ML-r2SCAN meta-GGA predicts that Sc₂Ti (No. 191) has an electrical resistivity at 300 K of 76 micro-ohm cm.